formula, space group, method, reflectance (633 nm) [%]
LaNi2Al2N, P4/mmm, ML-DFT (r2SCAN), 42.1
SrPdZnGe2, P1, ML-DFT (r2SCAN), 43.6
CuAu2, R-3m, ML-DFT (r2SCAN), 76.8
BaPtGa3, Imma, ML-DFT (r2SCAN), 56.5